Estimates, from a fitted model

For each compound: ML-estimated band gap [electronvolts]; ML-estimated melting temperature [K]; ML-estimated nanoindentation hardness [GPa]; ML-estimated mean atomic volume [Å^3]; ML-estimated Debye temperature [K]
MoRe0.01Se1.99 (space group P6_3/mmc, #194) is 1.42, 1532, 3.71, 20, 250
CsH0.97Cl0.03 is 4.30, 692, 0.75, 32, 140
Li2EuSnS4 is 2.25, 1270, 2.22, 22, 270
La(CuTe)3 is 0.53, 1352, 2.16, 24, 220
Sn2BiTe2I3 is 1.00, 716, 0.59, 37, 130
BaYb2MnO6 is 2.45, 2102, 10.4, 12.8, 380
Dy2BaNi0.8Sr0.2O5 is 2.52, 2244, 8.0, 13.9, 360
Sn2PCl0.99I0.01O4 is 3.59, 902, 2.64, 17.6, 240